Estimates, from a fitted model

For each compound: ML-estimated mean atomic volume [Å³]; ML-estimated enthalpy of formation [eV/atom]
Pm-3m La3Si, 30.6 -0.48
BaEuO2, 18.77 -3.1
KVH4O2F4, 11.35 -2.1
Nd2HfI4N2, 28.5 -1.7
CdSb4H2C6I2, 22.9 0.34
(NH4)2PbF6, 9.24 -1.3
CsO15P4Ti2Tl, 14.30 -2.7
BaSnFeBiO6, 13.70 -2.0
K3Ag8Se6, 24.3 -0.51
Cs2ZnSn3S8, 29.1 -0.9
CrClO2, 17.60 -1.5
CdGaLaO4, 13.91 -2.5
Nb2CoS6, 18.39 -0.9
As3Pt8, 15.50 -0.27
Sr4Eu4Zn3PtO15, 13.68 -2.8
Cs2SrPt2C8As8, 25.2 0.16
P21/c Na1.8Ag1.2FeF6, 13.26 -2.4
P-1 NaSi4AgPbO11, 13.50 -2.5
VH4C5N3, 11.71 0.01
GaP2H15C5Cl4, 12.94 -0.27
Tl2Ag3N3O12, 13.68 -0.37
Rb2ScFeF7, 15.60 -3.4
P42/mnm Cs2RuH4, 20.4 -0.29
YbSiPt, 18.15 -1.1